None of the values below was calculated or measured; each is a machine-learned estimate of what the named method would yield. Some random noise has been added.

The predicted binding energy for the Cl_Te substitutional defect as a nearest neighbour of Mn at an interstitial site in ZnTe (F-43m) (remark: all defects neutral), using surrogate HSE06, is 0.3 eV.
Based on surrogate r2SCAN, the dopant segregation energy (positive if the dopant prefers the semiconductor interior to every interface site) for Cr at an interstitial site at the plane of contact between HfGe and SiGe(001) (remark: an idealized interface) is estimated at -2.14 eV.
According to surrogate HSE06, the neutral-state binding energy for the first-neighbour pair formed by an interstitial W atom and one Al atom in an interstitial position in SrTiO3 equals 1.29 eV.
If you need the bulk-to-interface transfer energy (dopant energy at the best interface site minus that in the semiconductor) for an extra Ti atom between lattice sites at the boundary between SiGe(001) and a film of amorphous Al0.6Hf0.4O1.7 (remark: an idealized interface; a learned potential made the glass), surrogate r2SCAN gives -2.2 eV.
Result for the 1NN complex of the C_i defect with Sn substituting for Ge in SiGe, ordered as zinc blende (the real alloy is random), surrogate HSE06 level, pair stabilization energy (energy saved by combining two neutral defects into a neutral complex): 0.5 eV.
Density functional theory with surrogate r2SCAN puts the relaxed separation work for the TiAl(101)/tetragonal zirconia-type HfO2(001) boundary decorated with C at an areal density of 6.5 nm^-2 (remark: not checked against measurements) at about 1.5 J/m2.
Density functional theory with surrogate HSE06 puts the defect-pair binding energy (all species neutral, positive for attraction) for a complex of the As-on-Hf substitution and Y substituting for Hf at nearest-neighbour separation in polar orthorhombic HfO2 at 5.4 eV.
The binding energy (separated minus paired, all defects neutral) obtained with surrogate HSE06 for a defect pair in crystalline InGaZnO4, with Ga and Zn ordered in rows with a single N interstitial next to Te substituting for O is about 0.2 eV.
We consider a cluster of three In and one Zn substituted next to a vacancy in Ge (Fd-3m), for which the surrogate HSE06 total binding energy (energy released on assembling the neutral cluster from isolated neutral defects) is about 4.30 eV.
If surrogate HSE06 is used for the Li_i defect immediately neighbouring a single Ni interstitial in SiC (F-43m) (remark: all defects neutral), the resulting binding energy is 1.2 eV.
Turning to the nearest-neighbour configuration of Na at an interstitial site and the Ta_Si substitutional defect in SiGe, ordered as zinc blende (the real alloy is random), the surrogate HSE06 neutral binding energy (referenced to the two isolated neutral defects, positive if pairing is favoured) amounts to 0.6 eV.
[surrogate r2SCAN+rVV10] The relaxed separation work (lower of the values for leaving the impurity on the film or on the substrate) for Bi(0001)/tugarinovite-type MoO2(-101) with F at a coverage of 2.25 ML between film and substrate (remark: this method has passed no lab check, and failed one on pairs that react) is about 0.83 J/m2.
The complex binding energy (sum of the two neutral formation energies minus that of the neutral pair) for the Zn interstitial in the first coordination shell of Br at a site normally held by O in HfSiO4, according to surrogate HSE06, is -0.8 eV.
With surrogate HSE06, the neutral binding energy (referenced to the two isolated neutral defects, positive if pairing is favoured) for the first-neighbour pair formed by interstitial Ni and Zr substituting for Al in α-Al2O3 is 0.98 eV.
According to surrogate HSE06, the binding energy for the first-neighbour pair formed by interstitial Sc and Ag occupying one Si site in Si (Fd-3m) (remark: all defects neutral) equals 2.2 eV.
The surrogate r2SCAN number for the bulk-to-interface segregation energy of YSi on Ge(110) with a single Pd interstitial at the interface (remark: an idealized interface) is -2.21 eV.
The surrogate r2SCAN data give the segregation energy per atom (most stable interface position minus a position inside the semiconductor) for an extra Ag atom between lattice sites at the Si(001) face beneath a layer of amorphous Al2Ti2O7 (remark: an idealized interface; a learned potential made the glass) as about -1.4 eV.
